Values estimated by a neural network for materials that may not exist (not first-principles results):

Q: What does ML-r2SCAN+rVV10 give for cubic sodium titanium phosphide Na₈TiP₄ (Fd-3m)?
A: The band gap pressure coefficient is 14 meV/GPa.

Q: What does ML-r2SCAN+rVV10 give for monoclinic C₁₄H₄₂ZnN₄O₁₆ (C2)?
A: The band gap pressure coefficient is 24 meV/GPa.

Task: estimate the ML-r2SCAN result for YScGeO4 (P3m1).
Answer: band gap pressure coefficient -22 meV/GPa

Task: estimate the ML-r2SCAN+U result for rhombohedral manganese iron tantalum oxide Mn₂FeTaO₆ (R3).
Answer: band gap pressure coefficient -6 meV/GPa

Task: estimate the ML-r2SCAN result for Cs2As2OF10 (P21/m).
Answer: band gap pressure coefficient 55 meV/GPa

Q: What does ML-r2SCAN+rVV10 give for triclinic Ba₄Sr₄ZnCdTe₁₀ (P1)?
A: The band gap pressure coefficient is -59 meV/GPa.

Task: estimate the ML-r2SCAN+U result for Na2CaTi2Al5O11 (C2).
Answer: band gap pressure coefficient 11 meV/GPa

Q: What does ML-r2SCAN give for W11MoO36 (Pmmm)?
A: The band gap pressure coefficient is 11 meV/GPa.

Q: What does ML-r2SCAN+rVV10 give for orthorhombic PO₂ (Pnma)?
A: The band gap pressure coefficient is -7 meV/GPa.

Task: estimate the ML-r2SCAN+rVV10 result for orthorhombic strontium thulium sulfide SrTm₂S₄ (Pnma) (remark: 4f levels left out).
Answer: band gap pressure coefficient -48 meV/GPa

Task: estimate the ML-r2SCAN result for monoclinic zinc indium aluminum fluoride Zn₂InAlF₈ (C2/m).
Answer: band gap pressure coefficient -89 meV/GPa

Q: What does ML-r2SCAN give for triclinic Ca₄TiSn₃Si₄O₂₀ (P-1)?
A: The band gap pressure coefficient is 39 meV/GPa.